Estimates, from a fitted model

compound | ML-estimated band gap [electronvolts]
Zn0.55S0.4Ga0.45P0.6, 2.4
Lu1.8Yb0.2Ge2O7, 5.0
V24BO39, 0.45
CsAsW2S6, 1.6
KI3, 1.7
CoGaSe3, 1.2
SrZnSe0.06S0.94O, 3.3
In0.03C0.97, 2.4
Gd4BrI3O4, 4.6
Ge0.97As0.0016Ti0.0184Sb0.02Te, 0.67
AlBiSO6 [P312], 4.4
PbC7Bi0.1I2.9, 1.8
Cs6SeI4, 3.9
Mg0.09Ca0.91O, 6.8
K3Sm(SbSe4)2, 1.6
Cr1.9Cu0.06Se2.94, 0.74